Sc4Ga2O9 (P21/c, No. 14) was studied in ML-DFT-r2SCAN, where its valence-band hole effective mass equals 7 m_0.
Within ML-r²SCAN with HSE06's shift, a-Ga–B–Li–O (23 at.% Ga, 10.6 at.% B, 10.6 at.% Li and 55.8 at.% O) (remark: a learned potential made the glass; this method failed a lab check) is found to have a predicted Tauc optical gap of 4.2 eV.
Within ML-DFT-r2SCAN, paired Al-on-Ga and Ga-on-Al antisites in Ga3AlP4 (P-43m, No. 215) (charge: 0) is found to have a formation energy of a close antisite pair of 0.0 eV.
Within ML-DFT-r2SCAN, SrCN2 (R-3m) is found to have an isotopically pure average lattice thermal conductivity at room temperature (r2SCAN, BTE) of 8 W m⁻¹ K⁻¹.
YRh on Ga2AsP(001) was studied in ML-r²SCAN with HSE06 band edges (remark: this method failed a lab check), where its φ_Bn equals 0.8 eV.
Within an ML model of a learned potential, a-Si–Ta–La–O–N (13.8 at.% Si, 12.3 at.% Ta, 11.2 at.% La, 37.6 at.% O and 25.1 at.% N) is found to have a mass density (ρ) of 6.0 g/cm^3.
Within ML-r²SCAN+rVV10 with HSE06 band edges, the Cs2O(10-14)/trigonal Si3N4(10-10) interface is found to have a valence band offset ΔE_v (positive if lower in Si3N4) of 1.2 eV.
Within ML-r²SCAN with HSE06 band edges, a MoSi2/H-terminated diamond(001) stack (remark: this method failed a lab check) is found to have a φ_Bn of 4.9 eV.